Values estimated by a neural network for possibly hypothetical materials (not simulated directly).

LaCoGa (Pnma), (010) surface | ML-r²SCAN | work function 3.2 eV
ClPtSi(001) slab (Pnma) | ML-r²SCAN | work function 5.3 eV
Ba2InFe2 (P63/mmc), (10-11) surface | ML-r²SCAN | work function 2.4 eV
Cu<sub>6</sub>Ge<sub>5</sub>(112) slab (C2/c) | ML-r²SCAN | work function 4.6 eV
Pd<sub>6</sub>InBi(102) slab (P4/mmm) | ML-r²SCAN | work function 4.5 eV
Ag<sub>2</sub>AlGeSe<sub>4</sub>(112) slab (I-4) | ML-r²SCAN+rVV10 | work function 5.2 eV
tetragonal Ge2NdRu2 (I4/mmm, #139), (103) face | ML-r²SCAN | work function 4.2 eV
In<sub>2</sub>Sn(210) slab (Pnma) | ML-r²SCAN | work function 4.0 eV
Er<sub>3</sub>Sb<sub>2</sub>Se(001) slab (Immm) | ML-r²SCAN+D4 | work function 3.2 eV
UB<sub>2</sub>C(0001) slab (R-3m) | ML-r²SCAN | work function 2.9 eV
HfNb4Sb4 (I4/m), (120) surface | ML-GGA-PBEsol | work function 4.6 eV
MnGa<sub>2</sub>Pt<sub>3</sub>(131) slab (Cmmm) | ML-r²SCAN | work function 4.8 eV
Pd<sub>5</sub>GeSb<sub>3</sub>(11-20) slab (P6<sub>3</sub>/mcm) | ML-r²SCAN | work function 4.7 eV
V2B2C (R-3m), (01-15) surface | ML-r²SCAN | work function 4.6 eV
CaMg<sub>6</sub>Ni<sub>4</sub>Ag<sub>3</sub>(111) slab (Pmmm) | ML-GGA-PBEsol | work function 3.7 eV
ScTi<sub>2</sub>Rh<sub>2</sub>(101) slab (I4/mmm) | ML-r²SCAN | work function 3.3 eV
MgAg<sub>6</sub>Al<sub>3</sub>(100) slab (P2<sub>1</sub>/m) | ML-r²SCAN | work function 4.3 eV
Mn<sub>2</sub>Pd<sub>3</sub>Cu(112) slab (Pmmm) | ML-r²SCAN | work function 4.6 eV
CuPdPSn2 (Pc), (010) surface | ML-r²SCAN | work function 4.5 eV
Y<sub>2</sub>Co<sub>5</sub>Ni<sub>12</sub>(10-14) slab (R-3m) | ML-r²SCAN | work function 4.0 eV
Hf2Mo5PdPt5 (Cmmm), (111) surface | ML-r²SCAN | work function 4.4 eV
Ta<sub>3</sub>PbS<sub>3</sub>(12-31) slab (P6<sub>3</sub>/m) | ML-r²SCAN+rVV10 | work function 4.2 eV
Y4Th5N10 (C2/m), (001) surface | ML-r²SCAN | work function 2.5 eV
MgBi(110) slab (P4/mmm) | ML-r²SCAN | work function 4.0 eV